ML estimates (not first-principles results).

Within ML-r2SCAN, NaCdF3 (space group R3c) is found to have a shear modulus of 20.9 GPa.
Within ML-r2SCAN, CaGe3 (space group No. 221) is found to have a shear modulus of 41.2 GPa.
Within ML-r2SCAN, CoZn8 (space group No. 139) is found to have a shear modulus of 36.4 GPa.
Cu2ZnF6 (space group No. 58) was studied in ML-r2SCAN, where its shear modulus equals 25.4 GPa.